{"formula": "Mn8Be9W", "sg": "I-42m", "xc": "ML-r²SCAN", "lowest plasmon frequency [eV]": 20.0}
{"formula": "Ca2MgSc2ZnSi3Ir4", "sg": "R-3m, #166", "xc": "ML-r²SCAN", "lowest plasmon frequency [eV]": 16.4}